A fitted model's guesses for materials that may not exist.

ML-r²SCAN run on RhOF (space group P4/nmm), (103) facet finished: γ_surf = 1.19 J/m²
ML-r2SCAN+rVV10 run on MgZrO₃ (space group Pm-3m), (110) facet finished: γ_surf = 0.62 J/m²
ML-r²SCAN run on PdGa (space group Cmce), (150) facet finished: γ_surf = 1.28 J/m²
ML-r2SCAN+rVV10 run on Zr₂Ir₃AlGe (space group R3m), (10-17) facet finished: γ_surf = 2.22 J/m²
ML-r²SCAN run on CuNi₅Se₈ (space group F-43m), (311) facet finished: γ_surf = 0.61 J/m²
ML-r2SCAN+rVV10 run on NaLi2Bi3Te3 (space group Cc), (111) surface finished: γ_surf = 0.36 J/m²
ML-r²SCAN run on LaIrSi₂ (space group R-3m), (11-20) facet finished: γ_surf = 1.37 J/m²
ML-RPBE run on KLiSi (space group Imm2), (011) facet finished: γ_surf = 0.16 J/m²
ML-r²SCAN run on YRhCu (space group Cmcm), (010) surface finished: γ_surf = 1.44 J/m²
ML-PBEsol run on Li4BiSc3S8 (space group R-3m), (13-41) surface finished: γ_surf = 0.50 J/m²
ML-r²SCAN run on ZrVGe₂ (space group Pnnm), (211) facet finished: γ_surf = 1.58 J/m²
ML-r²SCAN run on MgGe₂O₅ (space group P-1), (100) facet finished: γ_surf = 1.03 J/m²